Estimates for ideal, clean interfaces

compound, theory, remark, work of separation [J/m²]
hexagonal Ta2GaC (0001) on top of cubic HfW2 (100), ML-estimated r2SCAN+rVV10, -, 5.1
Fm-3m Al(100) on Pm-3n V3Ge(111), ML-estimated r2SCAN+rVV10, -, 3.4
cubic Laves phase NdMg2 (111) on top of cubic MgAg (100), ML-estimated r2SCAN+rVV10, -, 1.9
Co (0001) on top of LaGaO3 (100), ML-estimated r2SCAN+rVV10, this method failed a lab check: a work of adhesion's change between two substrates, 1.6